Surrogate-model predictions

zinc-blende ZnS, interstitial fluorine beside interstitial chromium by estimated HSE06 → neutral complex dissociation energy 2.51 eV